None of the values below was calculated or measured; each is a machine-learned estimate of what the named method would yield. Some random noise has been added.

The ML-estimated DFT-HSE06 value of the binding energy (neutral defects, energy cost of separating the pair) for a silicon-for-oxygen substitution paired with an interstitial hydrogen atom (Si_O–H_i) in cuprite (Cu2O) is about 1.6 eV.
The table lists the ML-estimated DFT-r2SCAN dopant segregation energy (best interface site relative to the semiconductor interior, negative if the interface is preferred) for an interface between Hf5Ga3 (relaxed from COD 1523286) and SiGe(110) containing an interstitial S atom (remark: an idealized interface) as -2.2 eV.
Within ML-estimated DFT-HSE06, the pair binding energy for neutral defects (isolated defects minus complex) for a Sn_Si-Sᵢ pair in zinc-blende Si₀.₅Ge₀.₅ (F4̄3m, an ordered alloy) comes to 0.41 eV.
In the ML-estimated r2SCAN+rVV10 description of TiAl(101) on HfO2(210) (polar orthorhombic hafnia type) with a sheet density of 1.1e15 Si atoms per cm² trapped beneath the film (remark: this method failed a lab check: a work of adhesion's change between two substrates), the relaxed work of separation (cost per unit area of detaching the film, with the impurity on the more favourable face) is about 1.3 J/m^2.
Note that the ML-estimated DFT-r2SCAN film-substrate work of separation (including relaxation, with the impurity remaining on the surface where it is more stable) for a film of Ni(111) on rock salt-type ZrN(110) with 0.59 ML of F at the interface (remark: not checked against measurements) is 0.3 J/m^2.
What does ML-estimated DFT-HSE06 give for the binding energy (positive if they attract) (between neutral defects) of the Co_{Ge}-Hf_{i} associate in zinc-blende Si0.5Ge0.5 (ordered alloy)? 2.5 eV.
System: a vacancy of Sn next to Ba on Sn's site in alpha-SnO (P4/nmm); functional: ML-estimated DFT-HSE06; binding energy (positive if they attract) (between neutral defects): 0.6 eV.
Here the relaxed separation energy per unit area for Re(0001) on tugarinovite-type MoO2(-101) with 8.6 atoms/nm² of Mn trapped beneath the film (remark: this method has passed no lab check, and failed one on pairs that react) is given by ML-estimated r2SCAN+rVV10 as about 3.2 J/m^2.
With the ML-estimated DFT-HSE06 functional, the binding energy of the complex (> 0 is attractive) for neutral defects for a vacancy of Cu next to Au on Cu's site in Cu2O (Pn-3m) works out to 0.2 eV.
With exchange and correlation described by ML-estimated DFT-HSE06, the binding energy of the added interstitial for a single Mo interstitial trapped by a dopant-vacancy complex of composition Si4V in Ge (remark: all defects neutral) is about 3.9 eV.
For reference, the ML-estimated DFT-r2SCAN relaxed interfacial work of separation for a layer of Rh(111) on a substrate of MnP-type PtSi(011) with an amount of B equivalent to 0.88 ML sandwiched between them (remark: not checked against measurements) is 2.1 J/m^2.
At the ML-estimated r2SCAN+rVV10 level, the relaxed adhesion energy (work per area to split the interface, minimized over which surface keeps the impurity) for Ni(001) in contact with rock salt-type SrO(001) across an interface containing O at 1/3 monolayer coverage (remark: this method failed a lab check: a work of adhesion's change between two substrates) is 0.8 J/m^2.
The interface segregation energy (lowest-energy interface site minus semiconductor bulk site) that ML-estimated DFT-r2SCAN assigns to an interstitial N atom at the interface of Ge(110) with an overlayer of Hf (remark: an idealized interface) is -2.91 eV.
Question: For an interface holding Mg impurities at 1.3e15 cm⁻² between In(101) and Ti-terminated Mn5Si3-type Ti5Si3(0001) (remark: this method has passed no lab check, and failed one on pairs that react), what is the interfacial work of separation in ML-estimated r2SCAN+rVV10? Answer: about 1.6 J/m^2.
The table lists the ML-estimated DFT-HSE06 total binding energy (neutral cluster relative to all its separate neutral parts, positive if bound) for the vacancy-dopant cluster Se2BeV in diamond-cubic Ge as 5.3 eV.
The ML-estimated DFT-HSE06 data give the binding energy (neutral defects, positive if bound) for the Pt–Sb complex (Pt_Si–Sb_Si) in zinc blende Si0.5Ge0.5 (ordered alloy structure) as 1.1 eV.
According to ML-estimated DFT-r2SCAN, the dopant segregation energy for interstitial Ni at the SiGe(100) face beneath a layer of TiGe2 (C54) (remark: an idealized interface) equals -1.60 eV.
Note on the Sr(111)/anti-CdI2-type Ta2C(01-11) interface after the addition of Cl at 2/3 monolayer coverage (remark: not checked against measurements): relaxed work of separation with ML-estimated DFT-r2SCAN is 1.3 J/m^2.
